ML-r2SCAN+rVV10 predicts that amorphous Al52Ti40La8 oxide (remark: a learned potential made the glass) has a formation energy of -3.32 eV atom⁻¹.

ML-r2SCAN meta-GGA gives amorphous Fe76P20Si4 (remark: a learned potential made the glass) a formation energy of -0.13 eV atom⁻¹.

ML-r2SCAN+rVV10 predicts that amorphous La50Zr23Hf19Si8 oxide (remark: a learned potential made the glass) has a formation energy of -3.70 eV atom⁻¹.

ML-r2SCAN+rVV10 gives Ta₂O₅-HfO₂ glass (40 mol% HfO₂, balance Ta₂O₅) (remark: a learned potential made the glass) a formation energy of -3.18 eV atom⁻¹.

ML-r2SCAN+rVV10 predicts that Al₂₈Se₇₂ glass (remark: a learned potential made the glass) has a formation energy of -0.54 eV atom⁻¹.

ML-r2SCAN+rVV10 gives SiO₂-La₂O₃-TiO₂ glass (14.6 mol% TiO₂ and 12.4 mol% La₂O₃, balance SiO₂) (remark: a learned potential made the glass) a formation energy of -3.19 eV atom⁻¹.

ML-r2SCAN meta-GGA predicts that B₄₄Si₄₂Ta₁₄ glass (remark: a learned potential made the glass) has a formation energy of 0.14 eV atom⁻¹.

ML-r2SCAN meta-GGA predicts that N₂₅Ni₆₃Sc₁₂ glass (remark: a learned potential made the glass) has a formation energy of -0.25 eV atom⁻¹.

ML-r2SCAN+rVV10 predicts that Al₂O₃-doped BaO glass (24.2 mol% Al₂O₃) (remark: a learned potential made the glass) has a formation energy of -3.14 eV atom⁻¹.

ML-r2SCAN+rVV10 predicts that Si₀.₉₅Ti₀.₀₅OxNy glass (N/(N+O) = 0.72) (remark: a learned potential made the glass) has a formation energy of -1.56 eV atom⁻¹.

ML-r2SCAN+rVV10 predicts that amorphous Sb58S28Te14 (remark: a learned potential made the glass) has a formation energy of -0.04 eV atom⁻¹.

ML-r2SCAN+rVV10 predicts that Ge₀.₆₂Ti₀.₃₈O₂ glass (remark: a learned potential made the glass) has a formation energy of -2.30 eV atom⁻¹.